Predictions of a model fitted to DFT

Calculations on TiCr4Pt (F-43m) with ML-DFT (r2SCAN) yield a reflectance (650 nm) of 63.7 %.

With ML-DFT (r2SCAN), we obtain for CoRh2Ga4 (I4/mmm) a reflectance (650 nm) of 56.2 %.

With ML-DFT (r2SCAN), we obtain for Mg₂Au₄GaSn (R3̄m) a reflectance (650 nm) of 78.6 %.

Calculations on V₂RuTa (Fm3̄m) with ML-DFT (r2SCAN) yield a reflectance (650 nm) of 62.3 %.